Machine-learning estimates, not calculations

surrogate HSE06 predicts that substitutional Ge on the La sublattice next to Zn replacing a La atom in hexagonal La2O3 (remark: shallow levels aren't counted) has a -2/-4 thermodynamic level (from VBM) of 4.57 eV.
ML-predicted HSE06 gives N occupying one O site next to Se at a site normally held by O in corundum (Al2O3) (remark: shallow levels aren't counted) a E(+1/0) − E_VBM of 2.74 eV.
surrogate HSE06 gives W on the Hf site next to interstitial K in HfZrO4 in Pc (an ordered alloy) a complex binding energy for total charge 0 of 0.45 eV.
ML-HSE06 predicts that S on O's site next to W on Ti's site in rutile TiO2 has a binding energy (positive if they attract) (between neutral defects) of 0.19 eV.
ML-estimated HSE06 predicts that Ag occupying one Zr site next to the Ba-on-Zr substitution in monoclinic ZrO2 in P21/c (remark: shallow levels aren't counted) has a transition level below conduction band (-2/-3) of 3.36 eV.
estimated HSE06 predicts that Br hopping via vacancies in HfO2 in Pca21 (polar orthorhombic, on O's site, paired with a vacancy of O, charge +1) has a migration barrier of 2.94 eV.
ML-HSE06 gives Fe on Al's site next to interstitial Ni in wurtzite AlN a complex binding energy, Fe_Al(0) + Ni_i(0) → Fe_Al–Ni_i(0) of 0.69 eV.
ML-predicted HSE06 predicts that the nearest-neighbour pair of Ag at a site normally held by B and one Cu atom in an interstitial position in BN in F-43m (remark: shallow levels aren't counted) has a location of ε(0/-1) above the valence band edge of 2.46 eV.